Approximate values from a learned model for materials that may not exist (not calculations).

| formula | symmetry | system | theory | change in net magnetisation [μ_B] |
|---|---|---|---|---|
| YCoCH | P4₂/mmc | Vac_C×, C-rich conditions | ML-DFT-r2SCAN | 0.0 |
| Rh₂VSn | I4/mmm | Va_Sn×, Sn-rich conditions | ML-DFT-r2SCAN | 0.0 |
| As₂BO₄ | Cmce | Vac_B×, B-rich conditions | ML-r2SCAN+U | 0.7 |
| ZrCoAl₄Si | P4/mmm | Vac_Co×, Co-rich conditions | ML-DFT-r2SCAN | 0.0 |
| TaZn₅ | P4/mmm | Vac_Zn×, Zn-rich conditions | ML-DFT-r2SCAN | 0.0 |
| ScCr6P6 | Amm2 | neutral Cr vacancy, Cr-rich | ML-DFT-r2SCAN | 2.9 |
| NiFeRh₄S₈ | F4̄3m | Vac_Ni×, Ni-rich conditions | ML-DFT-r2SCAN | 0.5 |
| ZrRuRhSn | F4̄3m | Vac_Sn×, Sn-rich conditions | ML-DFT-r2SCAN | -3.6 |
| La4O4S3 | Amm2 | neutral S vacancy, S-rich | ML-DFT-r2SCAN | 0.0 |
| YNb₂Al₂₀ | Fd3̄m | Vac_Y×, Y-rich conditions | ML-DFT-r2SCAN | 0.0 |
| Gd₂MoO₆ | P2₁2₁2₁ | Vac_O×, O-rich conditions | ML-DFT-r2SCAN | 1.2 |
| Mg₃As | Cmcm | Vac_As×, As-rich conditions | ML-DFT-r2SCAN | 0.0 |